Machine-learning estimates, not calculations

Within estimated r2SCAN+rVV10, HoTl(110) [Pm-3m] on top of Cu₆Sn₅(001) [C2/c] is found to have a work of separation of 2.27 J/m^2.
Pm-3m ThRh3(110) on I-42m Cu2ZnSiTe4(110) was studied in estimated r2SCAN+rVV10 (remark: this method failed a lab check: work of separation), where its work of separation equals 2.52 J/m^2.
Within estimated r2SCAN+rVV10, SnO₂(100) [P4₂/mnm] on top of CoAl₂O₄(110) [Fd-3m] is found to have a work of separation of 2.32 J/m^2.
CoB(110) [Pnma] on top of ZrS₂(0001) [P-3m1] was studied in estimated r2SCAN+rVV10 (remark: this method failed a lab check: work of separation), where its work of separation equals 1.1 J/m^2.
MnIr(110) [P4/mmm] on top of WTe₂(001) [Pmn2₁] was studied in estimated r2SCAN+rVV10, where its work of separation equals 1.36 J/m^2.
Within estimated r2SCAN+rVV10, TaB₂(10-11) [P6/mmm] on top of KCl(100) [Fm-3m] (remark: this method failed a lab check: work of separation) is found to have a work of separation of 0.51 J/m^2.
Within estimated r2SCAN+rVV10, Fm-3m Cu(100) on I-4 ZnAl2Se4(100) (remark: this method failed a lab check: work of separation) is found to have a work of separation of 0.82 J/m^2.
Within estimated r2SCAN+rVV10, CaIn₂P₂(0001) [P6₃/mmc] on top of GaN(10-10) [P6₃mc] is found to have a work of separation of 1.54 J/m^2.
PtSe₂(0001) [P-3m1] on top of Cu₂GeS₃(010) [Cc] was studied in estimated r2SCAN+rVV10 (remark: this method failed a lab check: work of separation), where its work of separation equals 0.27 J/m^2.
Within estimated r2SCAN+rVV10, NbIr₃(110) [Pm-3m] on top of HfGe₂(001) [Cmcm] is found to have a work of separation of 4.24 J/m^2.
W(110) [Pm-3n] on top of Mo₃Ge(100) [Pm-3n] was studied in estimated r2SCAN+rVV10, where its work of separation equals 5.44 J/m^2.
Fe₃Al₂Si₃(001) [P-1] on top of Sr₂NBr(0001) [R-3m] was studied in estimated r2SCAN+rVV10, where its work of separation equals 0.53 J/m^2.